Neural-network predictions for materials that may not exist

We ran ML-r2SCAN+rVV10 on Na₂₄Er₇SbCl₄₈ (space group P-1) and found that its D_calc is 3.02 g/cm³.

When Sc₃Mg₃Pt₂ (space group C2/m) is calculated with ML-r2SCAN, the D_calc is 6.07 g/cm³.